Surrogate-model predictions

## P63/mmc NiSb(10-10) on I-42d ZnGeP2(110)
ML-predicted r2SCAN+rVV10 results
remark: this method failed a lab check: work of separation
work of separation: 1.43 J/m²

## Pm-3n V₃Ge(100)/R-3c ZnCO₃(10-14) stack
ML-predicted r2SCAN+rVV10 results
remark: this method failed a lab check: work of separation
work of separation: 1.2 J/m²

## P6₃/mmc PtSb(10-10)/P2₁/m Ta₂Se₃(10-1) stack
ML-predicted r2SCAN+rVV10 results
work of separation: 0.54 J/m²

## Al(111)–O-terminated delafossite-structured PdCoO₂(0001) interface
ML-predicted r2SCAN+rVV10 results
remark: this method has passed no lab check, and failed one on pairs that react
work of separation: 4.59 J/m²

## Pm-3m PrMg(111)/P-3m1 MgCl₂(0001) stack
ML-predicted r2SCAN+rVV10 results
remark: this method failed a lab check: work of separation
work of separation: 0.23 J/m²

## Na(110)–orthorhombic perovskite-structured CaZrO₃(001) interface
ML-predicted r2SCAN+rVV10 results
remark: this method failed a lab check: a work of adhesion's change between two substrates
work of separation: 0.62 J/m²

## P6₃/mmc Ru₂B₃(10-10)/Fm-3m VH₂(110) stack
ML-predicted r2SCAN+rVV10 results
work of separation: 3.73 J/m²

## Pm-3m Cu₃Au(100)/Fm-3m Pd(100) stack
ML-predicted r2SCAN+rVV10 results
work of separation: 3.95 J/m²